## copper barium tin sulfide in No. 152, fluorine-on-sulfur substitution, in the growth that favours it most
ML-r2SCAN with HSE06 band edges results
remark: further charges may be stable
defect formation energy at the valence band maximum (q = +1): 0.86 eV